amorphous Al54Si20P17K9 oxide by ML-r²SCAN (remark: a learned potential made the glass) => static relative permittivity 5.79
a-Ag₇₇Zn₁₉Ge₄ by ML-r²SCAN (remark: a learned potential made the glass) => static relative permittivity 17.9
non-crystalline (Ta₂O₅)₀.₆₄₈(Y₂O₃)₀.₂(Al₂O₃)₀.₀₅₇(HfO₂)₀.₀₉₅ by ML-r²SCAN (remark: a learned potential made the glass) => static relative permittivity 17.9
amorphous Zn47In41Sn12 oxide by ML-r²SCAN (remark: a learned potential made the glass) => static relative permittivity 14.9
non-crystalline (Al₂O₃)₀.₈₅(Lu₂O₃)₀.₁(Y₂O₃)₀.₀₅ by ML-r²SCAN (remark: a learned potential made the glass) => static relative permittivity 9.6
non-crystalline Al₀.₅₉Si₀.₂₈Zr₀.₁₃O₁.₃₂₆N₀.₂₅₃ by ML-r²SCAN (remark: a learned potential made the glass) => static relative permittivity 9.3
non-crystalline (Ta₂O₅)₀.₇₄₃(Ga₂O₃)₀.₁₆₂(ZrO₂)₀.₀₉₅ by ML-r²SCAN (remark: a learned potential made the glass) => static relative permittivity 16.8
non-crystalline Hf₀.₈Zr₀.₂O₁.₄₅₅N₀.₃₆₄ by ML-r²SCAN (remark: a learned potential made the glass) => static relative permittivity 22.9
amorphous Al47Ti29Hf24 oxide by ML-r²SCAN (remark: a learned potential made the glass) => static relative permittivity 16.0
amorphous Zr61Ti29Nb10 oxide by ML-r²SCAN (remark: a learned potential made the glass) => static relative permittivity 25.3
non-crystalline (ZnO)₀.₇₄₂(In₂O₃)₀.₁₈₉(Ga₂O₃)₀.₀₆₉ by ML-r²SCAN (remark: a learned potential made the glass) => static relative permittivity 13.7
amorphous Si35As7Te58 by ML-r²SCAN (remark: a learned potential made the glass) => static relative permittivity 11.2
amorphous Si75C14H11 at 2.428 g/cm³ by ML-r²SCAN (remark: a learned potential made the glass) => static relative permittivity 16.9
amorphous Si48Ni40Ge12 oxynitride with 46% N by ML-r²SCAN (remark: a learned potential made the glass) => static relative permittivity 8.9
non-crystalline (In₂O₃)₀.₃₇₉(SiO₂)₀.₃₈₆(SnO₂)₀.₂₃₄ by ML-r²SCAN (remark: a learned potential made the glass) => static relative permittivity 12.1
amorphous B50Y32Al18 oxynitride with 46% N by ML-r²SCAN (remark: a learned potential made the glass) => static relative permittivity 11.4
non-crystalline Al₀.₅₂Si₀.₃₄Hf₀.₁₄O₁.₄₉₁N₀.₁₆₆ by ML-r²SCAN (remark: a learned potential made the glass) => static relative permittivity 8.4
non-crystalline La₀.₄₂Si₀.₃₈Mg₀.₂O₀.₅₆₁N₀.₆₈₆ by ML-r²SCAN (remark: a learned potential made the glass) => static relative permittivity 18.6
non-crystalline (P₂O₅)₀.₆(Bi₂O₃)₀.₄ by ML-r²SCAN (remark: a learned potential made the glass) => static relative permittivity 13.5
non-crystalline (Ga₂O₃)₀.₁₇(WO₃)₀.₂₉₂(SiO₂)₀.₂₉₂(ZnO)₀.₂₄₆ by ML-r²SCAN (remark: a learned potential made the glass) => static relative permittivity 8.1
amorphous Si49Zr24Ti14Hf13 oxide by ML-r²SCAN (remark: a learned potential made the glass) => static relative permittivity 10.0
amorphous Zn45Co24Si20Sn11 oxide by ML-r²SCAN (remark: a learned potential made the glass) => static relative permittivity 11.0
amorphous Nb81Ta19 oxide by ML-r²SCAN (remark: a learned potential made the glass) => static relative permittivity 23.4
non-crystalline (ZrO₂)₀.₉₀₇(Al₂O₃)₀.₀₉₃ by ML-r²SCAN (remark: a learned potential made the glass) => static relative permittivity 21.6
non-crystalline Zr₀.₆₈Na₀.₃₂O₀.₄₁₅N₀.₇₃₇ by ML-r²SCAN (remark: a learned potential made the glass) => static relative permittivity 22.6
amorphous Y74Ti14Zr12 oxide by ML-r²SCAN (remark: a learned potential made the glass) => static relative permittivity 20.3
non-crystalline Si₀.₅₆Y₀.₂₄Al₀.₁₄B₀.₀₆O₁.₂₉₅N₀.₃₂₄ by ML-r²SCAN (remark: a learned potential made the glass) => static relative permittivity 8.7
non-crystalline In₄Ge₂₃Se₇₃ by ML-r²SCAN (remark: a learned potential made the glass) => static relative permittivity 8.7
amorphous Mo76Nb24 oxynitride with 48% N by ML-r²SCAN (remark: a learned potential made the glass) => static relative permittivity 24.2
non-crystalline La₀.₆₆Si₀.₃₄O₀.₆₆₈N₀.₆₆₈ by ML-r²SCAN (remark: a learned potential made the glass) => static relative permittivity 23.0
non-crystalline (SiO₂)₀.₇₁(TiO₂)₀.₂₉ by ML-r²SCAN (remark: a learned potential made the glass) => static relative permittivity 6.00
non-crystalline (B₂O₃)₀.₆₅₃(GeO₂)₀.₃₄₇ by ML-r²SCAN (remark: a learned potential made the glass) => static relative permittivity 3.95